# Predictions of a model fitted to DFT for known or invented materials (not simulated directly)

Crystal, Space group, Functional, Modulus of rigidity (G) [GPa]
trigonal Co2Ni3Pd5Se12, P3m1, ML-r2SCAN+rVV10, 29.1
Ta4Ti4Zn3Mo3C8N8, P3, ML-DFT (PBEsol), 143